{"formula": "CHf2N3Zr2", "sg": "No. 166", "xc": "ML-r2SCAN", "shear modulus [GPa]": 174}
{"formula": "Si(110)–ScIr2 interface", "xc": "ML-r2SCAN with HSE06 band edges", "remark": "this method failed a lab check", "electron barrier [eV]": 0.54}
{"formula": "AlAs/In0.0625Al0.75Ga0.1875As0.5P0.5 on GaAs(001)", "xc": "ML-HSE06 + SOC", "remark": "this method failed a lab check", "electron barrier from the first layer into the second [eV]": -0.08}
{"formula": "MoNi3 on InGaP2(001)", "xc": "ML-r2SCAN", "interface energy [J/m²]": 0.18}
{"formula": "SbZr6(11-22) surface", "sg": "No. 164", "xc": "ML-r2SCAN", "work function [eV]": 3.57}
{"formula": "BaCuFO4P", "sg": "No. 2", "xc": "ML-r2SCAN+U", "bulk modulus [GPa]": 74}
{"formula": "Ag3TiBi4", "sg": "P-43m", "xc": "ML-PBEsol + SOC", "phonon-limited resistivity at 300 K [μΩ cm]": 76}
{"formula": "Cr4NaO4(100) surface", "sg": "No. 87", "xc": "ML-PBEsol", "surface energy [J/m2]": 1.07}
{"formula": "Gd2O5Ta", "sg": "No. 2", "xc": "ML-r2SCANh", "electronic permittivity": 4.88}
{"formula": "MgTe0.5625Se0.4375/Al0.6875In0.3125As, strained to InP (001)", "xc": "ML-HSE06 + SOC", "remark": "this method failed a lab check", "electron barrier from the first layer into the second [eV]": -0.38}
{"formula": "H8Li6Rh", "sg": "No. 225", "xc": "ML-r2SCAN", "shear modulus [GPa]": 33.2}
{"formula": "TaAl2Ge2", "sg": "P2/m", "xc": "ML-r2SCAN", "phonon-limited resistivity at 300 K [μΩ cm]": 32.2}
{"formula": "InBNO glass (atomic ratio In:B:N:O = 64:9:16:11, 2.537 g/cc)", "xc": "ML-r2SCAN", "remark": "a learned potential made the glass", "static dielectric constant": 21.8}
{"formula": "O4SnV", "sg": "No. 109", "xc": "ML-r2SCAN+U, with HSE06's ε∞", "static dielectric constant": 116}
{"formula": "O5S2Sm2Ti2", "sg": "No. 139", "case": "point defect H(i)", "xc": "ML-HSE06", "remark": "further charges may be stable; 4f levels left out", "transition level above valence band (+1/0) [eV]": 1.99}
{"formula": "amorphous Sr46Si45Ta9 oxynitride with 14% N", "xc": "ML-r2SCAN", "remark": "a learned potential made the glass", "formation energy [eV/atom]": -2.87}
{"formula": "CrS6Sb2", "sg": "No. 12", "xc": "ML-r2SCAN+rVV10", "plasma frequency [eV]": 1.58}
{"formula": "CdZnTe2(001)–TiNi2Ga interface", "xc": "ML-r2SCAN with HSE06 band edges", "remark": "this method failed a lab check", "electron barrier [eV]": 0.63}
{"formula": "ordered K5Si0.5Sn0.5Sb1.5As1.5", "sg": "No. 62", "xc": "ML-HSE06", "predicted band gap [eV]": 1.34}
{"formula": "Ga2GeTe4", "sg": "C2/m", "xc": "ML-r2SCAN+rVV10", "mean lattice thermal conductivity with one isotope of each element at 300 K by the Boltzmann equation in r2SCAN [W/(m K)]": 0.92}
{"formula": "orthorhombic TiGe2(010) contact to rhombohedral ZnPtF6(11-20), lattice match 2", "xc": "ML-r2SCAN+rVV10 with HSE06 band edges", "remark": "this method failed a lab check", "electron barrier [eV]": 0.88}
{"formula": "CKS3Tl", "sg": "No. 9", "case": "point defect N(C)", "xc": "an ML model of the study of a defect (r2SCAN+rVV10, against HSE06's band edges, with one trapped carrier's self-interaction removed)", "remark": "further charges may be stable", "defect's formation energy in mid-gap, under the growth that favours it [eV]": 1.17}
{"formula": "SrI2Al2", "sg": "I4/mmm", "case": "(116) surface", "xc": "ML-r2SCAN", "work function [eV]": 3.42}
{"formula": "C11H8BrNO3", "sg": "No. 2", "xc": "ML-HSE06", "predicted band gap [eV]": 3.38}
{"formula": "Ac3GaS6", "sg": "No. 36", "case": "calculated at 300 K", "xc": "ML-r2SCAN", "isotopically pure lattice thermal conductivity [W/(m K)]": 2.69}
{"formula": "O7Sb4Sn", "sg": "No. 9", "xc": "ML-HSE06", "predicted band gap [eV]": 2.98}
{"formula": "Mn3GaN", "sg": "Pm-3m", "case": "(211) surface", "xc": "ML-r2SCAN", "surface energy [J/m2]": 1.42}
{"formula": "InAs/In0.1875Ga0.8125As0.25Sb0.75 on InAs(001)", "xc": "ML-HSE06 + SOC", "remark": "this method failed a lab check", "electron barrier from the first layer into the second [eV]": 0.56}
{"formula": "Pt3Sn(111) coating on YAlO3(001)", "xc": "ML-r2SCAN+rVV10", "remark": "this method failed a lab check", "work of separation [J/m²]": 1.32}
{"formula": "F6GeNi(010) surface", "sg": "No. 2", "case": "from the bulk band edges", "xc": "ML-HSE06", "ionization energy [eV]": 10.83}
{"formula": "Ta4Co4Ge7", "sg": "I4/mmm", "case": "(100) surface", "xc": "an ML model of the study of adsorption in HSE06+D4 (starting from r2SCAN's structures)", "adsorption energy of OH by HSE06+D4 [eV]": -1.71}
{"formula": "columbite-type O6V2Zn", "case": "antisite vanadium on the Zn sublattice, growth conditions giving the lowest defect formation energy", "xc": "ML-r2SCAN with HSE06 band edges", "remark": "further charges may be stable", "formation energy with Fermi level in mid gap [eV]": -0.99}